Neural-network predictions.

Within an ML model of a dielectric-dependent hybrid + SOC, the interface of β-(InxGa1−x)2O3 (x = 0.125) with β-(AlxGa1−x)2O3 (x = 0.75), (001) orientation, at the in-plane lattice constant of β-Al0.5Ga1.5O3 (remark: this method failed a lab check) is found to have a valence band offset Ev(β-In0.25Ga1.75O3) − Ev(β-Al1.5Ga0.5O3) of 0.34 eV.